A fitted model's guesses for real and hypothetical materials (not simulated directly):

We ran ML-r2SCAN+rVV10 on a film of TiAl(101) on C-terminated WC(0001) (remark: this method failed a lab check) and found that its work of separation is 6.34 J m-2.